Formula, Symmetry, Theory, Remark, Top optical phonon [cm⁻¹]
Tl(NO₃)₂·2H₂O, "P2₁/c, no. 14", ML-r²SCAN+U+rVV10, without LO-TO splitting, 3526